Surrogate-model predictions (not simulated directly)

Within ML-HSE06 with spin-orbit coupling where it matters, averaged at 300 K, over all directions, Lu2Se2S (space group Immm) (carriers: holes) is found to have a HSE06 mean hole effective mass m_h* of 0.48 m0.

CaLaNpO6 (space group P-31c) was studied in ML-r²SCAN, where its valence-band hole effective mass equals 3.13 m0.

Within ML-r²SCAN, SrCa3Ge2 (space group Pmc2_1) is found to have a valence-band hole effective mass of 0.59 m0.

Within ML-r²SCAN, Na2ThAs2 (space group P-3m1) is found to have a valence-band hole effective mass of 1.01 m0.

Within ML-r²SCAN, Mg2NpCeN4 (space group P2/m) is found to have a valence-band hole effective mass of 2.82 m0.

Within ML-r²SCAN, CuMg(SeO3)2 (space group C2/m) is found to have a valence-band hole effective mass of 11.5 m0.

Within ML-r²SCAN+rVV10, C6H5Ge3OSe (space group P2_1) is found to have a valence-band hole effective mass of 3.10 m0.

(H3O)ZnCl3 (space group Pnma) was studied in ML-r²SCAN+rVV10, where its valence-band hole effective mass equals 3.9 m0.

SrLaMnHfO6 (space group P1) was studied in ML-r²SCAN+U, where its valence-band hole effective mass equals 1.85 m0.

Within ML-r²SCAN+rVV10, without spin-orbit coupling, averaged at 300 K, over all directions, Sr2SiSe2S2 (space group Pbcn) is found to have an average effective mass of holes of 0.98 m0.

C2H6AuTe2PS2 (space group P-1) was studied in ML-r²SCAN+rVV10, where its valence-band hole effective mass equals 1.10 m0.

Within ML-r²SCAN+rVV10, Cs4Rb6Br5Cl5 (space group I4) is found to have a valence-band hole effective mass of 5.9 m0.

BeSnSiO5 (space group P2_1/m) was studied in ML-r²SCAN, where its valence-band hole effective mass equals 2.89 m0.

Si24Se47S (space group P1) was studied in ML-r²SCAN+rVV10, where its valence-band hole effective mass equals 3.9 m0.

Within ML-r²SCAN, CsAlS2 (space group I4/mcm) is found to have a valence-band hole effective mass of 1.78 m0.

YAl3N4 (space group P42) was studied in an ML model of a calculation of effective masses (r²SCAN on HSE06's structure, without spin-orbit coupling), where its average effective mass of holes equals 2.96 m0.

Within ML-r²SCAN+U, CoTa2O6 (space group C2/m) is found to have a valence-band hole effective mass of 6.1 m0.

Within ML-r²SCAN+U, Ba3MnO5 (space group I4/mcm) is found to have a valence-band hole effective mass of 3.13 m0.

Fe2RhBO6 (space group P2_12_12_1) was studied in ML-r²SCAN+U, where its valence-band hole effective mass equals 5.8 m0.

N34H22F4 (space group P-1) was studied in ML-r²SCAN+rVV10, where its valence-band hole effective mass equals 14.7 m0.

Within ML-r²SCAN+rVV10, Hg2SiTe4 (space group Pm) is found to have a valence-band hole effective mass of 0.45 m0.

Within ML-r²SCAN+rVV10, CsNdSe2 (space group P6_3/mmc) is found to have a valence-band hole effective mass of 0.98 m0.

La5InSe8 (space group I-4) was studied in ML-r²SCAN+rVV10, where its valence-band hole effective mass equals 0.75 m0.

Within ML-r²SCAN+rVV10, Si11H28C2N4 (space group P-1) is found to have a valence-band hole effective mass of 6.0 m0.

Within ML-r²SCAN+rVV10, CsNaPb2Cl6 (space group R3) is found to have a valence-band hole effective mass of 0.54 m0.

Cs2MgZn3H2O2F8 (space group P21/c) was studied in ML-r²SCAN, where its valence-band hole effective mass equals 7.4 m0.

C12F19B3O5 (space group C2) was studied in ML-r²SCAN+rVV10, where its valence-band hole effective mass equals 14.3 m0.

Within ML-r²SCAN+U, NiLa4O7 (space group Cmcm) is found to have a valence-band hole effective mass of 2.59 m0.

Lu2CrH6 (space group Fm-3m) was studied in ML-r²SCAN, where its valence-band hole effective mass equals 5.4 m0.

Ce2H15C4Se6N9 (space group P2_1) was studied in ML-r²SCAN+rVV10, where its valence-band hole effective mass equals 10.2 m0.

CaSmAlO4 (space group P2_1/m) was studied in ML-r²SCAN, where its valence-band hole effective mass equals 1.89 m0.

TlLiNpSe3 (space group I41/amd) was studied in ML-r²SCAN+rVV10, where its valence-band hole effective mass equals 1.22 m0.